Machine-learning estimates, not calculations

- wurtzite ZnO, Co at an interstitial site paired with an Al-for-Zn substitution: ML-HSE06 binding energy Eb for (Al_Zn–Co_i)••• formed from Al_Zn• + Co_i•• (positive means attraction) -1.22 eV
- wurtzite AlN, Na at an interstitial site paired with a Se-for-N substitution: ML-predicted HSE06 binding energy Eb for (Se_N–Na_i)•• formed from Se_N• + Na_i• (positive means attraction) -0.42 eV
- bixbyite Y2O3, Li at an interstitial site paired with a Lu-for-Y substitution: ML-estimated HSE06 binding energy Eb for (Lu_Y–Li_i)′ formed from Lu_Y× + Li_i′ (positive means attraction) 0.19 eV
- Ge-I, O at an interstitial site paired with Te on a lattice site: ML-predicted HSE06 binding energy Eb for (Te_Ge–O_i)•• formed from Te_Ge•• + O_i× (positive means attraction) 0.11 eV
- wurtzite BeO, La-for-Be substitution paired with an As-for-O substitution: ML-estimated HSE06 binding energy Eb for (As_O–La_Be)× formed from As_O′ + La_Be• (positive means attraction) 1.45 eV
- zinc-blende SiGe (F-43m), Al on Ge's site next to interstitial Li, an ordered alloy: ML-estimated HSE06 binding energy Eb for neutral defects (positive means attraction) 1.54 eV
- bixbyite In2O3 (Ia-3), B on In's site next to P on In's site: estimated HSE06 binding energy Eb for (B_In–P_In)•• formed from B_In× + P_In•• (positive means attraction) 0.75 eV
- m-HfO2, O vacancy defect paired with a Mo-for-Hf substitution: estimated HSE06 binding energy Eb for (Mo_Hf–Vac_O)′′ formed from Mo_Hf′ + Vac_O′ (positive means attraction) 1.44 eV
- monoclinic ZrO2 (P21/c), F on O's site next to W on Zr's site: ML-HSE06 binding energy Eb for (F_O–W_Zr)•• formed from F_O• + W_Zr• (positive means attraction) -0.2 eV
- HfZrO4 (Pc), vacancy of Hf next to a vacancy of Hf, an ordered alloy: estimated HSE06 binding energy Eb for (Vac_Hf–Vac_Hf)′′′′′′ formed from Vac_Hf′′′′ + Vac_Hf′′ (positive means attraction) -0.08 eV
- α-quartz SiO2 (P3_221), Hf-for-Si substitution paired with a B-for-Si substitution: ML-predicted HSE06 binding energy Eb for EF = Ev + Eg/2 (positive means attraction) 0.31 eV
- 2H-MoS2, Zn-for-Mo substitution paired with a Zn-for-Mo substitution: ML-estimated HSE06 binding energy Eb for (Zn_Mo–Zn_Mo)′ formed from Zn_Mo′ + Zn_Mo× (positive means attraction) 1.09 eV
- cubic diamond (C), Zn on a lattice site paired with Be on a lattice site: ML-predicted HSE06 binding energy Eb for (Be_C–Zn_C)′ formed from Be_C′ + Zn_C× (positive means attraction) 4.28 eV
- MgO (Fm-3m), Sr-for-Mg substitution paired with a Ge-for-Mg substitution: surrogate HSE06 binding energy Eb for (Ge_Mg–Sr_Mg)× formed from Ge_Mg× + Sr_Mg× (positive means attraction) 0.21 eV
- 4H-SiC (P63mc), Re on C's site next to a vacancy of C: ML-estimated HSE06 binding energy Eb for neutral defects (positive means attraction) 3.07 eV
- sapphire (Al2O3), Zn-for-Al substitution paired with a Fe-for-Al substitution: ML-HSE06 binding energy Eb for (Fe_Al–Zn_Al)′′′ formed from Fe_Al′′ + Zn_Al′ (positive means attraction) -0.78 eV
- cassiterite (SnO2), S-for-O substitution paired with a Na-for-Sn substitution: surrogate HSE06 binding energy Eb for (Na_Sn–S_O)••••• formed from Na_Sn• + S_O•••• (positive means attraction) 6.72 eV
- β-Si3N4, Mg-for-Si substitution paired with a C-for-N substitution: surrogate HSE06 binding energy Eb for (C_N–Mg_Si)× formed from C_N• + Mg_Si′ (positive means attraction) 1.28 eV
- wurtzite GaN, H at an interstitial site paired with a Zr-for-Ga substitution: ML-predicted HSE06 binding energy Eb for EF = Ev + Eg/2 (positive means attraction) -0.24 eV
- rutile TiO2 (P42/mnm), Sc on Ti's site next to interstitial H: ML-HSE06 binding energy Eb for neutral defects (positive means attraction) 2.92 eV
- β-Ga2O3, Ti-for-Ga substitution paired with a Se-for-O substitution: ML-estimated HSE06 binding energy Eb for (Se_O–Ti_Ga)• formed from Se_O× + Ti_Ga• (positive means attraction) -0.17 eV
- zircon (ZrSiO4), Zn-for-Zr substitution paired with a B-for-Si substitution: ML-predicted HSE06 binding energy Eb for (B_Si–Zn_Zr)′ formed from B_Si× + Zn_Zr′ (positive means attraction) 1.04 eV
- HfSiO4 (I41/amd), Ta on Hf's site next to interstitial Na: ML-predicted HSE06 binding energy Eb for EF = Ev + Eg/2 (positive means attraction) -0.2 eV
- cubic Sc2O3, C-for-Sc substitution paired with an Al-for-Sc substitution: ML-predicted HSE06 binding energy Eb for (Al_Sc–C_Sc)• formed from Al_Sc× + C_Sc• (positive means attraction) 0.62 eV